Within ML-r2SCAN+rVV10, Bi2Al4O9(010) on AlNbO4(001) is found to have an interface dipole potential step ΔV of -0.81 eV.
Within ML-r2SCAN+rVV10, Li2CN2(101) on Cu2ZnSnS4(100), lattice match 2 is found to have an interface dipole potential step ΔV of -1.01 eV.
P4/mmm TiAlN2(001) [rock salt (100)] on P63mc AlN(11-20) was studied in ML-r2SCAN+rVV10, where its interface dipole potential step ΔV equals -1.51 eV.
Within ML-r2SCAN+rVV10, Al(100) on KNiF3(100) is found to have an interface dipole potential step ΔV of -0.01 eV.
Within ML-r2SCAN+rVV10, ZrRu(111) on hexagonal BN(0001) is found to have an interface dipole potential step ΔV of 1.11 eV.
F-43m DyNiSb(110) on Ima2 Ca2Al2O5(010) was studied in ML-r2SCAN+rVV10, where its interface dipole potential step ΔV equals 0.31 eV.
Lu(0001) on SnO2(101), lattice match 2 was studied in ML-r2SCAN+rVV10, where its interface dipole potential step ΔV equals -1.79 eV.
Within ML-r2SCAN+rVV10, BP(111)A on BaSnF6(11-20) is found to have an interface dipole potential step ΔV of 0.43 eV.
La2O2Se(01-11) on Si(110), lattice match 2 was studied in ML-r2SCAN+rVV10, where its interface dipole potential step ΔV equals -2.02 eV.
In2O3(100) on SnS2(0001) was studied in ML-r2SCAN+rVV10, where its interface dipole potential step ΔV equals 0.20 eV.
HgCdO2(100) on CaO2H2(0001) was studied in ML-r2SCAN+rVV10, where its interface dipole potential step ΔV equals 1.09 eV.
AlGaAs2(100) [zincblende (110)] on Si(100), lattice match 2 was studied in ML-r2SCAN+rVV10, where its interface dipole potential step ΔV equals -0.27 eV.